According to ML-r2SCAN meta-GGA, the a-SiO2/a-HfO2 heterostructure with a ternary oxide interlayer of 50 cation% Tm and 50 cation% Pa (remark: a learned potential made the glass; this method failed a lab check; the HfO2 is largely crystalline) has a Vth shift of -0.104 V.

According to ML-r²SCAN+rVV10, cubic antiperovskite Ca3PN(110) covered by monoclinic Bi2In4S9(100) (remark: this method failed a lab check) has a work of separation of 1.06 J m-2.

According to ML-r2SCAN meta-GGA, a Bi3Ni electrode on Al2O3 (remark: a learned potential made the glass; this method failed a lab check) has an effective workfunction Φ_eff of 4.34 eV.

According to ML-r2SCAN meta-GGA, amorphous Hf54Ga30Nb16 oxide (remark: a learned potential made the glass) has a dielectric constant κ (static) of 17.5.

At the ML-r2SCAN meta-GGA level, Zn2Cu3Si7NiPt2(110) surface (P4/mmm) shows a surface energy of 1.03 J m-2.

According to ML-RPBE, GaSiS(010) surface (Imm2) has an adsorption energy of atomic oxygen at the GGA-RPBE level of 1.65 eV.

At the ML-r2SCAN meta-GGA level, Ta6MoCo7 (P-6) shows a bulk modulus of 225 GPa.

According to ML-r²SCAN+rVV10, the ZnGa2O4(001)/Tl(0001) interface (remark: this method failed a lab check) has a work of separation of 0.72 J m-2.

At the ML-r2SCAN meta-GGA level, Ti2Al4C5 (R-3m) shows an ωp of 2.55 eV.

At the ML-r²SCAN+rVV10 level, amorphous SiO2–B2O3–Sc2O3 (76.5 mol% SiO2, 17.9 mol% B2O3, 5.6 mol% Sc2O3) (remark: a learned potential made the glass) shows an E-modulus of 51.8 GPa.

At the ML-r2SCAN meta-GGA level, Mg2InAsN4 (Pmn21) shows an estimated Eg of 2.03 eV.

At the ML model of the study of adsorption in HSE06+D4 (starting from r²SCAN's structures) level, Y2AsN(10-14) surface (R-3m) shows a HSE06-D4 adsorption energy of H2O of -0.81 eV.

According to ML-HSE06+SOC, In0.4375Ga0.5625P/AlAs0.0625Sb0.9375 on GaSb(001) (remark: this method failed a lab check) has a ΔEc (AlAs0.0625Sb0.9375 relative to In0.4375Ga0.5625P) of 0.95 eV.

According to ML-r2SCAN meta-GGA, Sr8Au2N(111) surface (C2/m) has an E_vac − EF of 2.48 eV.

According to ML-r2SCAN meta-GGA, BaZnSnSe4 (Cc) (T = 300 K) has a κ_lat without phonon-isotope scattering of 0.88 W/(m K).

According to ML-r²SCAN with HSE06 band edges, a Sr-site vacancy (V(Sr)) in Hg2SrO4 (P1) (Δμ at the growth limit of lowest defect ΔHf) (remark: further charges may be stable) has a formation energy (EF = Eg/2) of 2.93 eV.

At the ML-r2SCAN meta-GGA level, Y3GaS6 (Cmc21) shows a mean κ_lat at 300 K with no phonon–isotope scattering (r2SCAN phonon BTE) of 3.5 W/(m K).

At the ML-r²SCAN+rVV10 level, Sr5CaMg2Si3Sb10 (R3) shows an electron band mass of 0.63 m0.

According to ML-r²SCAN+rVV10, KAsS2(11-20) surface (R-3) (from the bulk band edges) has an E_vac − E_VBM of 4.82 eV.

At the ML-r²SCAN+rVV10 level, Pb3O2(SeO3) (Cmc21) shows a hole effective mass mh* of 2.63 m0.

At the ML-r²SCAN+rVV10 level, bcc Na(110) covered by orthorhombic MoO3(100) (remark: this method failed a lab check) shows a work of separation of 2.36 J m-2.

At the ML-r2SCAN meta-GGA level, a BiTc electrode on Al2O3 (remark: a learned potential made the glass) shows an unrelaxed work of adhesion of 0.14 J m-2.

According to ML-DD-RSH-CAM, a Mg substitutional on Dy (Mg(Dy)) in Dy2O3 (C2/m) (remark: further charges may be stable; 4f levels left out) has a charge-state transition level (0/-) referenced to the VBM of 1.69 eV.

According to ML-r²SCAN+rVV10 with HSE06 band edges, a hexagonal In2Se3(10-10)/cubic Mg3NF3(100) stack, fit 2 has a ΔEv (In2Se3 relative to Mg3NF3) of 1.08 eV.

At the ML-r2SCAN meta-GGA level, a dilute Si solute in Mo (Im-3m) shows a solution enthalpy referenced to the pure solute element of -0.54 eV.

According to ML-r2SCAN meta-GGA, MnFeSc2O6 (Ibca) has an optical permittivity ε_opt of 5.43.

According to ML-r²SCAN+rVV10, amorphous Zr51Sr40Hf9 oxide (remark: a learned potential made the glass) has a mass density ρm of 5.30 g/cc.

According to ML-r2SCAN meta-GGA, Tm3Ir2Si3(010) surface (Cmcm) has a surface energy of 1.27 J m-2.

At the ML-r²SCAN+rVV10 level, amorphous As35Ge16Sn9Te40 (remark: a learned potential made the glass) shows a mass density ρm of 5.42 g/cc.

At the ML-r2SCAN meta-GGA level, K3AsO3(001) surface (P21) shows an E_vac − E_VBM of 3.05 eV.

According to ML-r2SCAN meta-GGA, AgMgAuF6(110) surface (P42nm) (from the bulk band edges) has an E_vac − E_VBM of 7.17 eV.

According to ML-r²SCAN+rVV10, amorphous ZrO2–GeO2–TiO2–Ga2O3 (64 mol% ZrO2, 28.4 mol% GeO2, 6.1 mol% TiO2, 1.5 mol% Ga2O3) (remark: a learned potential made the glass) has an E-modulus of 115 GPa.